Properties predicted by machine learning for real and hypothetical materials

trigonal Pd5PtBa6O18 (No. 156)
functional: ML-r²SCAN+rVV10
bulk elastic modulus: 93 GPa

orthorhombic Ta3PoBr3Cl4 (No. 53)
functional: ML-r2SCAN meta-GGA
ε_elec from r2SCAN: 5.43

As2Te3 (001)/AgGaSe2 (110) heterojunction
functional: ML-r²SCAN+rVV10 with HSE06 band edges
valence-band edge of As2Te3 above that of AgGaSe2: 0.57 eV

tetragonal Ga2SrTe2S2 (No. 98)
functional: ML-r²SCAN+rVV10
G: 20.1 GPa

Cmmm Nb5B6(010) on P21 HfZrO4(001) [ferroelectric hafnia (100)]
functional: ML-r²SCAN+rVV10
remark: this method failed a lab check
work per unit area to separate the interface into two free surfaces: 2.72 J m-2

P42/mnm MgF2(101) on Pm-3m SrTiO3(100)
functional: ML-r²SCAN+rVV10 with HSE06 band edges
valence-band edge of MgF2 above that of SrTiO3: -2.95 eV

orthorhombic Au4CaSi (No. 63), (150) surface plane
functional: ML-BEEF-vdW, on RPBE's structures
adsorption energy ΔE_H calculated with the BEEF-vdW functional: -0.04 eV

hexagonal Cu4Hf3Ge2 (No. 189)
functional: ML-PBEsol+SOC
electrical resistivity at 300 K: 65 μΩ cm

TlOs on amorphous HfO2
functional: ML-r2SCAN meta-GGA
remark: a learned potential made the glass
rigid work of separation: 0.35 J m-2

hexagonal MoK2O3 (No. 193)
functional: ML-r2SCAN meta-GGA
high-frequency dielectric constant: 3.97

monoclinic NdO2H (No. 11)
functional: ML-HSE06 hybrid DFT
high-frequency dielectric constant: 3.47

SrYSb (P4/nmm)
functional: ML-r2SCAN meta-GGA
G: 26.2 GPa

Pd (111)/Bi2Te2Se (0001) stack
functional: ML-r²SCAN+rVV10 with HSE06 band edges
remark: this method failed a lab check
barrier height ΦBn: -0.51 eV

SrMgGaSn2 (I-4m2)
functional: ML-r2SCAN meta-GGA
plasma frequency ωp: 4.45 eV

monoclinic WCoYNaO6 (No. 4)
functional: ML-r²SCAN+U
bulk elastic modulus: 144 GPa

a-Mg50In27Se23
functional: ML-r²SCAN+rVV10
remark: a learned potential made the glass
mass per unit volume: 4.01 g/cm³

monoclinic C2H4O6P2Sn2 (No. 14)
functional: ML-r²SCAN+rVV10
mh*: 2.18 m_e

rhombohedral V3MgO8 (No. 160)
functional: ML-HSE06 hybrid DFT
high-frequency dielectric constant: 4.37

hexagonal BiK3Si2O7 (No. 193)
functional: ML-r2SCAN meta-GGA
remark: without LO-TO splitting
ω_max(Γ): 1062 1/cm

SrTiO3 (100)/rhombohedral Al2O3 (11-23) heterojunction
functional: ML-r²SCAN+rVV10 with HSE06 band edges
valence-band edge of SrTiO3 above that of Al2O3: 0.73 eV

orthorhombic RhHf3P7 (No. 62), (210) surface plane
functional: ML-RPBE
E_ads of OH (RPBE): -0.93 eV

orthorhombic IrRu2V (No. 63), (010) surface plane
functional: ML-r2SCAN meta-GGA
surface energy: 2.73 J m-2

NbRe on top of a-Al2O3
functional: ML-r2SCAN meta-GGA
remark: a learned potential made the glass
rigid work of separation: 2.70 J m-2

cubic RhVGe (No. 216)
functional: ML-r2SCAN meta-GGA
εs: 41.4

CsBr2 (I4/mmm), (101) surface, from the bulk band edges
functional: ML-HSE06 hybrid DFT
IP: 6.84 eV

ZrNi3 on top of AlGaAs2 (001)
functional: ML-r²SCAN with HSE06 band edges
remark: this method failed a lab check
barrier height ΦBn: 0.81 eV

orthorhombic Rb13FeSi4Ag2P9 (No. 38)
functional: ML-HSE06 hybrid DFT
high-frequency dielectric constant: 5.25

orthorhombic SnCu3 (No. 59), (Cu_Sn + Sn_Cu) defect complex, charge: 0
functional: ML-r2SCAN meta-GGA
defect formation energy E_form of a closely spaced antisite pair: 1.08 eV

a-Se79Te12Ba9
functional: ML-r2SCAN meta-GGA
remark: a learned potential made the glass
low-frequency dielectric constant: 14.0

crystalline Al3PbN4 on top of a-HfO2
functional: ML-r2SCAN meta-GGA
remark: a learned potential made the glass
rigid work of separation: 2.30 J m-2

monoclinic Sc2SnTe4 (No. 15), (20-1) surface plane
functional: ML-r²SCAN+rVV10
surface energy: 0.36 J m-2

Ti3C2Cl2 contact to ML SnSe2
functional: ML-r²SCAN+rVV10 with HSE06 band edges
remark: this method failed a lab check
barrier height ΦBn: 0.19 eV